Estimated by a model fitted to DFT

| compound | method | remark | result |
|---|---|---|---|
| rhombohedral Sb (01-15)/B2 LiTl (100) interface | ML-estimated r2SCAN+rVV10 | - | work of separation (WoS) 1.03 J/m2 |
| monoclinic Cu6Sn5 (110)/hexagonal MoSe2 (0001) interface | ML-estimated r2SCAN+rVV10 | this method failed a lab check: work of separation | work of separation (WoS) 0.55 J/m2 |
| P6/mmm YCo5(11-21) on P-6m2 LiPd(10-11) | ML-estimated r2SCAN+rVV10 | - | work of separation (WoS) 3.08 J/m2 |
| tetragonal CoSn2 (101)/orthorhombic Ca2SiO4 (100) interface | ML-estimated r2SCAN+rVV10 | this method failed a lab check: work of separation | work of separation (WoS) 0.61 J/m2 |
| C15 PrPt2 (110)/cubic ZnAl2O4 (110) interface | ML-estimated r2SCAN+rVV10 | this method failed a lab check: work of separation | work of separation (WoS) 2.22 J/m2 |
| I4/mmm HfH2(101) on P6/mmm YbSi2(10-11) | ML-estimated r2SCAN+rVV10 | - | work of separation (WoS) 1.7 J/m2 |
| P-6m2 ZrTe(10-11) on P3221 SiO2(10-10) | ML-estimated r2SCAN+rVV10 | this method failed a lab check: work of separation | work of separation (WoS) 2.81 J/m2 |
| Nb (110)/Mo2N (100) interface | ML-estimated r2SCAN+rVV10 | this method has passed no lab check, and failed one on pairs that react | interfacial cleavage energy 4.1 J/m2 |
| P63/mmc Pm(0001) on Pm-3m TbZn(110) | ML-estimated r2SCAN+rVV10 | - | work of separation (WoS) 2.39 J/m2 |
| Fm-3m PbS(110) on R-3m RbTbS2(10-14) | ML-estimated r2SCAN+rVV10 | - | work of separation (WoS) 0.5 J/m2 |
| body-centered cubic V (110)/cubic CdSe (100) interface | ML-estimated r2SCAN+rVV10 | this method failed a lab check: work of separation | work of separation (WoS) 2.49 J/m2 |
| hexagonal TiB2 (10-12)/FeSi-type PdGa (100) interface | ML-estimated r2SCAN+rVV10 | - | work of separation (WoS) 2.89 J/m2 |